Predictions of a model fitted to DFT for possibly hypothetical materials:

[ML-r2SCAN meta-GGA] Al₁₂Ba₇LiKO₂₄Te (21-31) surface [R3m, rhombohedral]: surface energy γ = 1.05 J/m²
[ML-r2SCAN meta-GGA] OsAgReB₆ (01-13) surface [P-3m1, trigonal]: surface energy γ = 2.29 J/m²
[ML-r2SCAN meta-GGA] Al₂Ga₂Nd (114) surface [I4/mmm, tetragonal]: surface energy γ = 0.88 J/m²
[ML-r2SCAN meta-GGA] Mg2P2O7 [C2/m], (110) surface: surface energy γ = 0.69 J/m²